Q: What does ML-r²SCAN give for amorphous 86HfO<sub>2</sub>·14SiO<sub>2</sub> (remark: a learned potential made the glass)?
A: The static k value is 16.4.

Task: estimate the ML-r2SCAN+rVV10 result for monolayer SnS on 1T-TaS2.
Answer: unrelaxed work of separation W<sub>sep</sub> 0.38 J/m2